Surrogate-model predictions

beta-Ga2O3, nearest-neighbor pair of Ti substituting for Ga and a Ti_Ga substitution
functional: ML-predicted HSE06
binding energy (positive if they attract) (Ti_Ga(+1) + Ti_Ga(+1) → Ti_Ga–Ti_Ga(+2)): -0.31 eV

wurtzite ZnO, nearest-neighbor pair of a sodium atom occupying a zinc site and a potassium atom occupying a zinc site
functional: ML-estimated HSE06
fixed-charge binding energy (q = -2): -0.42 eV